Estimates, from a fitted model

Hint: CuLiO4P has an ML-estimated band gap of 3.25 electron-volts.